# Estimates from a network trained on simulations for possibly hypothetical materials

barium orthovanadate (Ba₃V₂O₈) (space group R3̄m), silicon-for-vanadium substitution by ML-r2SCAN with HSE06 band edges (remark: further charges may be stable) → (−1/0) acceptor level above the valence band 1.39 eV
Sr₇MgTe₈O₃₂ (space group P1) by ML-B3LYP → ε∞ 3.04
Sr₈BiRh₇F₄₀ (space group P1̄) by ML-r2SCAN → heat of formation -2.91 eV/atom
ZrNi₂Ga on top of α-Ga₂O₃(112̄0) by ML-r2SCAN → specific interface energy γi -1.63 J/m2
FrCs₂CaTlSe₄O₁₄ (space group R3̄m), temp. 300 K by ML-r2SCAN → lattice thermal conductivity κl in the absence of isotopic disorder 0.57 W/m·K
Si₁₀H₁₈O₁₀Ca (space group P1̄) by ML-r2SCAN+rVV10 → conduction-band effective mass 2.73 m₀
melt-quenched amorphous aluminum gallium tungsten tin oxide (Al₀.₄Ga₀.₃₇W₀.₁₃Sn₀.₁O₁.₇₄₅) by ML-r2SCAN (remark: a learned potential made the glass) → static relative permittivity 10.4
amorphous Si65Fe35 oxynitride with 28% N by ML-r2SCAN+rVV10 (remark: a learned potential made the glass) → ρ 3.26 g/cc
K₄SrCeS₅ (space group P1̄) by ML-r2SCAN+rVV10 → hole effective mass mh* 4.9 m₀
interface between crystalline CrPbC₂ and a-Al₂O₃ by ML-r2SCAN (remark: a learned potential made the glass) → unrelaxed work of separation 0.72 J/m2
Th₁₀Hf₃O₂₆ (space group P2/c), (121) slab by ML-r2SCAN → ionisation energy 6.12 eV
C49-TiSi2 on AlN(000-1) by ML-r2SCAN → specific interface energy γi 2.11 J/m2
Ca₂MgRh₄B₄ (space group Fmmm) by ML-r2SCAN → modulus of elasticity in shear 75 GPa
La₅IrAs₄ (space group I4/m) by ML-HSE06 → estimated band gap 0.61 eV
KGa2CuS2O2 (space group P-1) by ML-r2SCAN+rVV10 → compression modulus 42.4 GPa
amorphous Ge34Sb10Se56 by ML-HSE06 (remark: a learned potential made the glass) → estimated electronic gap not counting tail states 1.93 eV